## BO12S3Y [C2/c, monoclinic], substitutional N on the O site, in the growth that favours it most
ML-r2SCAN with HSE06 band edges results
remark: further charges may be stable
defect formation energy ΔHD,q (q = +1, EF = EV): 2.33 eV

## CuPt4Ta [P4/mmm, tetragonal]
ML-DFT (r2SCAN) results
imaginary part of the interband dielectric function at 1 eV: 35.0

## Br2Cl4HfK2 [C2/m, monoclinic]
ML-r2SCAN+rVV10 results
average volume per atom: 28.7 Å^3/atom

## Au4InPt4Sn4 [P3, trigonal]
ML-DFT (r2SCAN) results
E_coh: 4.34 eV per atom